Estimates, from a fitted model

Columns: ML-estimated isotropic shear modulus [GPa]; ML-estimated room-temperature thermal conductivity [W/(m K)]
Mn₃B₂Ge₃O₁₂: 66 3.14
Zn(FeB)₂: 98 15.7
Zn₃Fe₂Co₄S₁₂: 39.5 3.93
Si₂Gd₃: 43.3 2.27
Ba₅Ag₂: 6.1 1.67
Sn2FeS: 34.9 6.5
Si₂Pt (Fddd, no. 70): 74 29.3
Al(CoGe)₂: 78 44.2
TlZn₂ReTe₆: 14.5 0.74
K₄GdCdF₉: 19.6 1.35
ErP₂BiO₈: 48.5 2.09
Ba₂TiSiO₆ (Fm-3m, no. 225): 91 3.52
NaLuF4: 33.9 3.97
NH₄BiPbO₄·H₂O: 13.2 0.77
Ca₂TiO₄: 81 3.25
Nd₂CaFe₂O₇: 75 3.81
S2CPd: 12.8 4.96
TaNbRh2O8: 90 5.6
Cd₂Si: 33.3 7.4
Sr(HO)₂: 19.6 8.1
MgTiV: 40.4 13.1
CoPd₄: 61 64
Mg₂Ge₀.₉₂As₀.₀₈: 45.0 3.94
Y₂BaAl₂O₇ (I4/mmm, no. 139): 99 3.76